These calculated values have been blurred a little, so none is exact.

[approximate HSE06] The migration barrier in all three dimensions for Si interstitial migration in ZnTe (neutral) is 0.78 eV.
Approximate HSE06 | P interstitial migration in rhombohedral YOF (+5 charge state) (remark: r2SCAN's barrier changed by -0.77 eV from the smaller supercell to the larger, so it may not be converged in the cell's size; In r2SCAN another form that isn't compact lies up to 0.1 eV below the one that the barrier counts from; In r2SCAN the search met a form with two or more host atoms on other elements' sites, 4.0 eV under the path's top; The r2SCAN search in 96 sites also met a path whose top is at only about 1.8 eV; The lowest form's or the saddle's largest moves, in the smaller cell and then in HSE06, add up to over 0.8 Å, so HSE06's value is less sure) | migration energy in the (0 0 1) plane | about 2.36 eV
The valence band discontinuity ΔEv (positive if higher in BN) obtained with approximate r²SCAN+rVV10 with HSE06 band edges for the hexagonal BN(0001)/Bi2Se3(0001) heterojunction is -0.26 eV.
For reference, the approximate r²SCAN+rVV10 with HSE06 band edges conduction band discontinuity ΔEc (positive if higher in K2SiF6) for the K2SiF6(111)/InSe(0001) [P63/mmc] heterojunction is 4.86 eV.
This section concerns N-vacancy-assisted migration of N-site O in WC-type TaN, whose energy of the highest-lying transition state in which the impurity atom moves in approximate r2SCAN is 3.09 eV.
Applied to a defect pair of Ti replacing Ga and a vacant O site in beta-Ga2O3 (No. 12), approximate HSE06 gives the binding energy of the complex (neutral pair from neutral constituents, positive means attraction) as 0.01 eV.
For a system consisting of a defect pair of Hf replacing Si and a Cu interstitial in α-quartz SiO2 (remark: the host may rearrange around Hf_Si–Cu_i(-1)), the approximate r2SCAN metastable (0/−) level relative to the valence band maximum is 4.25 eV.
Question: For As interstitial migration in α-quartz SiO2 (-1 charge state), what is the activation barrier for 3D migration (upper bound) in approximate r2SCAN? Answer: 1.16 eV.
The approximate HSE06 with spin–orbit coupling prediction for the valence band discontinuity ΔEv (positive if higher in Ge) of the junction between Ge and Al0.9375In0.0625As, (110) orientation, at the in-plane lattice constant of Ge is 0.94 eV.
Our approximate HSE06 estimate of the energy for Si-site substitution in the second Si0.75Ge0.25 atomic layer with respect to the main interfacial site for aluminum substituted for germanium or silicon at the interface of Si0.75Ge0.25 grown on Si(110) (1.19×10¹⁴ per cm²) (remark: the alloy is an ordered stand-in) is about 0.06 eV.
The approximate HSE06 (0/−) level's depth below the conduction band minimum for F on S's site next to W on Mo's site in 2H-MoS2 (P63/mmc) is -0.6 eV.
